Read every value below as a machine-learned estimate of what the stated method would give, not as a calculation or measurement. Some random noise has been added.

Property: neutral-interstitial binding energy; system: an extra vanadium atom between lattice sites added to a vacancy decorated with four Bi on adjacent substitutional sites in germanium; ML-HSE06 value: 0.6 eV.
The short answer is that the ML-HSE06 E_bind for neutral defects (isolated defects minus complex) for the W_Si-Zr_Si complex in diamond cubic silicon is about 2.5 eV.
We report the ML-HSE06 attachment energy (one extra neutral interstitial joining a neutral cluster, positive if bound) for the defect in elemental silicon-I made by adding the F interstitial to a vacant site bordered by one In in substitutional positions as about 2.3 eV.
Next is the Mn–Pt complex (Mn_Ge–Pt_Ge) in zinc-blende SiGe (alloy in an ordered configuration), where ML-HSE06 puts the binding energy (positive if they attract) (between neutral defects) at 0.4 eV.
For a system consisting of the zirconium–niobium complex (Zr_Ge–Nb_i) in diamond-cubic Ge, the ML-HSE06 E_b (neutral pair from neutral constituents, energy cost of separating the pair) is 1.8 eV.
ML-HSE06 predicts the complex binding energy (positive means attraction) for neutral defects for Se_Ge-Al_i in diamond-cubic Ge (Fd-3m) to be 2.28 eV.
Within the ML-HSE06 approximation, the binding energy (positive if they attract) (between neutral defects) for a defect pair of interstitial Mo and interstitial C (Moᵢ–Cᵢ) in silicon takes the value 1.5 eV.
For Cu on Si's site next to Zr on Si's site in zinc-blende SiGe (F-43m, an ordered alloy), ML-HSE06 gives the binding energy (energy cost of separating the pair) for neutral defects as 0.74 eV.
We consider interstitial Mn next to interstitial Ru in zinc-blende SiGe (F-43m, an ordered alloy), for which the ML-HSE06 binding energy of the complex for neutral pair from neutral constituents (positive if bound) is 1.1 eV.
For the pairing energy (energy released on pairing) for neutral pair from neutral constituents of a Nb atom occupying a Ge lattice site adjacent to a Cr atom occupying a Si lattice site in zinc-blende SiGe (ordered alloy structure), ML-HSE06 yields 2.59 eV.
Here the pair binding energy (neutral defects, positive = bound) for a pair made of a substitutional gallium atom and a substitutional hafnium atom in Ge is given by ML-HSE06 as 0.05 eV.
